Machine-learning estimates, not calculations

orthorhombic Si2N2O, interstitial Mn next to interstitial Ni | surrogate HSE06 (remark: shallow levels aren't counted) | ε(+3/+2) measured down from the conduction band edge: 5.75 eV
zinc-blende GaAs, F on the As sublattice with the V_Ga defect as its nearest neighbour | estimated HSE06 (remark: shallow levels aren't counted) | energy of the +1/0 transition below the conduction band bottom: 1.24 eV
cuprite (Cu2O), one N atom in place of a host O atom in the first coordination shell of an extra K atom between lattice sites | estimated HSE06 (remark: shallow levels aren't counted) | ε(+1/0) measured down from the conduction band edge: 1.92 eV
α-quartz SiO2, Si vacancy immediately neighbouring H at an interstitial site | ML-HSE06 (remark: shallow levels aren't counted) | transition level below conduction band (+1/0): 5.58 eV
wurtzite AlN (space group P63mc), nearest-neighbour configuration of substitutional Mn on the Al site and Sc occupying one Al site | estimated HSE06 (remark: shallow levels aren't counted) | E_C − ε(0/-1): 3.26 eV
fluorite CeO2, 1NN complex of Ni at an interstitial site with the Cu interstitial | ML-HSE06 (remark: shallow levels aren't counted) | CBM-referenced depth of ε(+4/+3): 2.09 eV
4H-SiC, Al at a site normally held by C and the N_i defect side by side | ML-predicted HSE06 (remark: shallow levels aren't counted) | charge transition level (+3/+2) below the conduction band minimum: 3.08 eV
diamond cubic Si, complex of interstitial Na and interstitial vanadium | ML-predicted hybrid DFT (HSE06) (remark: shallow levels aren't counted) | (+1/+2) level's depth below the conduction band minimum: 0.57 eV